At the ML-r2SCAN+rVV10 with HSE06 band edges level, Fm-3m ThN(110) on P3121 Te(10-10) (remark: this method failed a lab check) shows a Schottky barrier to the conduction band of 0.32 eV.

At the ML-r²SCAN level, VCoMoCO7 (space group P-1) shows a mh of 9.0 mₑ.

At the ML-HSE level, the (100) surface of MnFe3F10 (space group P2/c) (from the bulk band edges) shows a VBM depth below vacuum of 7.05 eV.

According to ML-r²SCAN, Nb₇V₂₂Pd (space group Cmcm) (remark: without LO-TO splitting) has a maximum zone-center phonon frequency (no LO-TO splitting) of 331 cm⁻¹.

According to ML-r²SCAN, La₃RhPt (space group P2₁/m) has an E_form of -0.84 eV/atom.

According to ML-r2SCAN+D3, amorphous Ge₁₉Sb₄₄Se₃₇ (remark: a learned potential made the glass) has a ΔEf of -0.06 eV/atom.

According to ML-r2SCAN+rVV10 with HSE06 band edges, a ruthenium diboride (110)/cubic hafnium oxide (111) stack (remark: this method failed a lab check) has a Schottky barrier to the conduction band of 1.85 eV.

At the ML-r²SCAN level, RuRhPt₆ (space group C2/m) shows a G of 97 GPa.

According to ML-r2SCAN with HSE06 band edges, cadmium telluride (110) covered by PdCu₃ (remark: this method failed a lab check) has a Schottky barrier to the conduction band of 0.18 eV.

At the ML-r²SCAN level, a dilute Co dopant in Bi (space group Fm3̄m) shows a solution energy relative to the elemental solute of 1.82 eV.

At the ML-r2SCAN, quasi-harmonic to first order level, MgGaF₅ (space group Immm) shows an αV/3 at room temperature (r2SCAN) of 10.9 ppm/K.

According to ML-HSE, Sr₂CaZr₃O₉ (space group Pnma) has a predicted band gap of 5.30 eV.